README: all listed values are machine-learned estimates of what the stated method would give and should not be cited as calculations or measurements. Some random noise has been added.

For the association energy (energy released on pairing, with all species neutral) of a complex of Sb occupying one Te site and a single As atom replacing Zn at nearest-neighbour separation in zinc-blende ZnTe, surrogate HSE06 yields about 2.2 eV.
The entry for Ni at an interstitial site next to a substitutional Ru atom in C (remark: all defects neutral) records the surrogate HSE06 pairwise binding energy as 4.7 eV.
The surrogate HSE06 prediction for the binding energy (separated minus paired, all defects neutral) of MgO (Fm-3m) with N occupying one O site sitting right next to a single C atom replacing O is 0.0 eV.
Method: surrogate HSE06; property: binding energy (separated minus paired, all defects neutral); structure: Mg at a site normally held by Sn with a vacancy on the Sn sublattice as its nearest neighbour in SnO2 (P42/mnm); value: -0.53 eV.
What does surrogate HSE06 give for the pair binding energy (neutral charge states, negative if unbound) of a defect pair in SnO with an interstitial Na atom next to the B interstitial? 0.9 eV.
The pair binding energy for a pair of adjacent defects in ZnO (P63mc) comprising the Br-on-O substitution and substitutional In on the Zn site (remark: all defects neutral), according to surrogate HSE06, is -0.11 eV.
Modelling the Ag interstitial and the Mn_In substitutional defect in adjacent positions in the bixbyite In2O3 lattice with surrogate HSE06, one finds that the defect-pair binding energy (all species neutral, positive for attraction) is 0.29 eV.
As for the Re_Ce substitutional defect paired with the Sc-on-Ce substitution at nearest-neighbour distance in CeO2 (Fm-3m), the pair binding energy (neutral charge states, negative if unbound) with surrogate HSE06 comes out at about 1.25 eV.
In surrogate HSE06, the binding energy (cost of moving the two defects far apart, all species neutral) associated with zinc-blende ZnTe containing interstitial Sc and Pt at an interstitial site as nearest neighbours is 1.48 eV.
Estimated neutral-state binding energy for O on the P sublattice with Si occupying one In site as its nearest neighbour in zinc-blende InP (surrogate HSE06): -0.1 eV.
The surrogate HSE06 data give the defect-pair binding energy for the V_Hf defect and the Si monovacancy in adjacent positions in the hafnon, HfSiO4 lattice (remark: all defects neutral) as 3.05 eV.
